Rough figures, taken from calculations and perturbed at random

compound & space group & case & theory & remark & result \\
\hline
monoclinic HfO$_2$ & P2$_1$/c & In$_\text{Hf}$–Y$_\text{Hf}$ complex & approximate HSE & the host may rearrange around In_Hf–Y_Hf(0) & E$_b$ (In$_\text{Hf}^{0}$ + Y$_\text{Hf}^{0}$ ⇌ (In$_\text{Hf}$–Y$_\text{Hf}$)$^{0}$, energy cost of separating the pair) 1.16 eV \\
alpha-Al$_2$O$_3$ & - & Ga$_\text{Al}$–Cu$_\text{i}$ complex & approximate HSE & - & E$_b$ (Ga$_\text{Al}^{0}$ + Cu$_\text{i}^{+3}$ ⇌ (Ga$_\text{Al}$–Cu$_\text{i}$)$^{+3}$, energy cost of separating the pair) 0.45 eV \\
β-Ga$_2$O$_3$ & - & Fe$_\text{Ga}$–Mg$_\text{Ga}$ complex & approximate HSE & - & (0/-1) defect level above the top of the valence band 0.51 eV \\
InGaZnO$_4$ & P2/m & Ga$_\text{Zn}$–H$_\text{i}$ complex, ordered arrangement of the alloy atoms & approximate HSE & at or just beyond a band edge in HSE06 & (+2/0) defect level above the top of the valence band 2.77 eV \\
cubic diamond (C) & - & Sn$_\text{C}$–C$_\text{i}$ complex & approximate HSE & Sn_C–C_i(+1) may not be converged & E$_b$ (Fermi level at the valence band maximum, energy cost of separating the pair) 2.28 eV \\
2H-WSe$_2$ & - & P$_\text{Se}$–V$_\text{Se}$ complex & approximate HSE & - & E$_b$ (P$_\text{Se}^{0}$ + V$_\text{Se}^{0}$ ⇌ (P$_\text{Se}$–V$_\text{Se}$)$^{0}$, energy cost of separating the pair) 0.32 eV \\
4H-SiC & P6$_3$mc & As$_\text{Si}$–Be$_\text{Si}$ complex & approximate HSE & - & E$_b$ (As$_\text{Si}^{+1}$ + Be$_\text{Si}^{-2}$ ⇌ (As$_\text{Si}$–Be$_\text{Si}$)$^{-1}$, energy cost of separating the pair) 1.03 eV \\
anatase TiO$_2$ & - & Sb hopping between interstitial positions, q = +5 & approximate r²SCAN & In r2SCAN a form with the displaced host atom further from the guest, or the host further rearranged, lies up to 0.4 eV below the lowest compact form & 3D migration barrier 2.51 eV \\
sinoite (Si$_2$N$_2$O) & - & F$_\text{O}$–V$_\text{N}$ complex & approximate HSE & F_O–v_N(0) can rearrange into a lower defect; F_O–v_N can rearrange into a lower defect & (0/-1) defect level above the top of the valence band 4.83 eV \\
2H-MoS$_2$ & - & C$_\text{S}$–N$_\text{S}$ complex & approximate HSE & - & E$_b$ (Fermi level in the middle of the gap, energy cost of separating the pair) 0.78 eV \\
Ir & Fm-3m & Ta migration by the vacancy mechanism, fcc, on Ir's site, paired with a vacancy of Ir & approximate r²SCAN & - & 3D migration barrier 2.51 eV \\
SnO & P4/nmm & Cl migration by the vacancy mechanism, tetragonal, on O's site, paired with a vacancy of O, charge +3 & approximate r²SCAN & The lowest form's or the saddle's largest moves, in the smaller cell and then in HSE06, add up to over 0.8 Å, so HSE06's value is less sure & migration energy for two-dimensional diffusion in the (0 0 1) plane 1.13 eV \\
h-BN & P63/mmc & C on B's site next to C on N's site & approximate HSE & - & E$_b$ (Fermi level at the conduction band minimum, energy cost of separating the pair) 1.19 eV \\
ordered Hf$_{0.5}$Zr$_{0.5}$O$_2$ & Pc & Sc$_\text{Hf}$–Si$_\text{Hf}$ complex, ordered arrangement of the alloy atoms & approximate HSE & some electrons of Sc_Hf–Si_Hf(-2) may be the host's own & (-1/-2) defect level above the top of the valence band 4.59 eV \\
bcc W & - & vacancy-assisted diffusion of substitutional Ti on W sites & approximate r²SCAN & - & 3D migration barrier 2.26 eV \\
wurtzite AlN & - & vanadium hopping between interstitial positions, q = +2, unpaired electrons: 3 & approximate r²SCAN & r2SCAN's barrier changed by +0.47 eV from the smaller supercell to the larger, so it may not be converged in the cell's size & migration energy for two-dimensional diffusion in the (0 0 1) plane 3.02 eV \\
LaAlO3 & R-3c & Cl migration by the interstitial mechanism, rhombohedral, charge +1 & approximate r²SCAN & - & 3D migration barrier 1.77 eV \\
alpha-quartz SiO$_2$ & - & C$_\text{O}$–Hf$_\text{Si}$ complex & approximate HSE & C_O–Hf_Si(-1) has rearranged away from the named sites; C_O–Hf_Si(-2) has rearranged away from the named sites & (-1/-2) defect level above the top of the valence band 4.91 eV \\
zinc-blende GaAs & F-43m & Ga on As's site next to Ga on As's site & approximate HSE & - & E$_b$ (Ga$_\text{As}^{+1}$ + Ga$_\text{As}^{+1}$ ⇌ (Ga$_\text{As}$–Ga$_\text{As}$)$^{+2}$, energy cost of separating the pair) 0.45 eV \\
wurtzite ZnO & - & Ag$_\text{Zn}$–Li$_\text{Zn}$ complex & approximate HSE & - & (-1/-2) defect level above the top of the valence band 2.19 eV \\
diamond cubic Si & - & Au$_\text{Si}$–Fe$_\text{i}$ complex & approximate HSE & - & E$_b$ (Fermi level at the conduction band minimum, energy cost of separating the pair) 0.65 eV \\
cubic Y$_2$O$_3$ & Ia-3 & F$_\text{O}$–F$_\text{O}$ complex & approximate HSE & - & (0/-1) defect level above the top of the valence band 6.05 eV \\
m-ZrO$_2$ & - & C$_\text{O}$–Ge$_\text{Zr}$ complex & approximate HSE & - & (+4/+2) defect level above the top of the valence band 2.96 eV \\
bixbyite Sc$_2$O$_3$ & - & Sb hopping between interstitial positions, q = +1 & approximate r²SCAN & - & 3D migration barrier 2.96 eV \\
wurtzite GaN & P6$_3$mc & S$_\text{N}$–Sn$_\text{Ga}$ complex & approximate HSE & - & (+2/+1) defect level above the top of the valence band 2.83 eV \\
beta-Si$_3$N$_4$ & - & Ti$_\text{Si}$–V$_\text{N}$ complex & approximate HSE & - & E$_b$ (Ti$_\text{Si}^{0}$ + V$_\text{N}^{+1}$ ⇌ (Ti$_\text{Si}$–V$_\text{N}$)$^{+1}$, energy cost of separating the pair) 1.04 eV \\
3C-GaP & - & Cd$_\text{Ga}$–S$_\text{P}$ complex & approximate HSE & - & E$_b$ (Fermi level at the conduction band minimum, energy cost of separating the pair) 0.87 eV \\
CuAu-I ordered In$_{0.5}$Ga$_{0.5}$As & - & Sn$_\text{In}$–V$_\text{In}$ complex, ordered arrangement of the alloy atoms & approximate HSE & Sn_In–v_In can rearrange into a lower defect; at or just beyond a band edge in HSE06 & (+1/0) defect level above the top of the valence band 0.11 eV \\
bixbyite In$_2$O$_3$ & Ia-3 & Ga$_\text{In}$–H$_\text{i}$ complex & approximate HSE & - & E$_b$ (Fermi level at the host's own trapped hole's level, energy cost of separating the pair) -0.13 eV \\
Cu2O & Pn-3m & Mg on Cu's site next to a vacancy of O & approximate HSE & the host may rearrange around Mg_Cu(-1) & E$_b$ (Mg$_\text{Cu}^{-1}$ + V$_\text{O}^{0}$ ⇌ (Mg$_\text{Cu}$–V$_\text{O}$)$^{-1}$, energy cost of separating the pair) 0.16 eV \\
quartz-type GeO$_2$ & - & F$_\text{O}$–H$_\text{i}$ complex & approximate HSE & - & E$_b$ (Fermi level at the host's own trapped hole's level, energy cost of separating the pair) -0.53 eV \\
zinc-blende GaSb & - & Zn hopping between interstitial positions, q = 0 & approximate HSE & At the lowest form or the saddle a carrier is only weakly bound, and spreads over much of the supercell & 3D migration barrier 1.81 eV \\